The numbers that follow are not calculations or measurements: all are machine-learned estimates of what the specified method would give. Some random noise has been added.

Using surrogate HSE06, we find that the pair dissociation energy (energy needed to split the neutral pair into isolated neutral defects) for one W atom in an interstitial position and the Bi-on-B substitution on neighbouring sites in cubic BN is 0.90 eV.
Within the surrogate HSE06 approximation, the neutral-pair binding energy for Cl on the N sublattice immediately neighbouring Sc occupying one Al site in AlN takes the value 1.11 eV.
The pairwise binding energy for the nearest-neighbour configuration of interstitial Cl and the Si-on-O substitution in wurtzite ZnO (remark: all defects neutral), according to surrogate HSE06, is 3.33 eV.
For a complex of Ca at a site normally held by Zn and Li on the Zn sublattice at nearest-neighbour separation in crystalline InGaZnO4, with Ga and Zn ordered in rows, we find the surrogate HSE06 association energy (energy released on pairing, with all species neutral) to be 0.8 eV.
The surrogate HSE06 number for the pairing energy (isolated neutral defects minus neutral pair, positive if bound) of an added O atom on top of the layer next to an adsorbed F atom in monolayer MoSe2 is about 0.7 eV.
The surrogate HSE06 data give the pair binding strength (energy by which the neutral pair lies below its separate neutral constituents) for an empty Zn lattice site and Te occupying one Se site side by side in ZnSe (F-43m) as 0.5 eV.
Question: For one Br atom in place of a host O atom and the N_O substitutional defect in adjacent positions in the GeO2 (P3121) lattice, what is the pair binding energy (energy of the isolated neutral defects minus that of the neutral pair) in surrogate HSE06? Answer: 3.7 eV.
With the surrogate HSE06 functional, the pairwise binding energy for Sb substituting for Se immediately neighbouring a single Fe interstitial in bulk 2H-WSe2 (remark: all defects neutral) works out to about 1.29 eV.
In the case of Mn at a site normally held by Mo and Nb on the Mo sublattice on neighbouring sites in MoS2 (P63/mmc), the pair dissociation energy (energy needed to split the neutral pair into isolated neutral defects) from surrogate HSE06 is 0.73 eV.
At the surrogate HSE06 level, the pair binding energy (energy of the isolated neutral defects minus that of the neutral pair) for bixbyite Y2O3 with Co at an interstitial site sitting right next to a single W interstitial is 2.3 eV.
